triclinic ErY₂CuO₆ (P1̄, triclinic), (11̄0) surface by ML-r2SCAN meta-GGA (remark: 4f levels left out) => VBM depth below vacuum 6.05 eV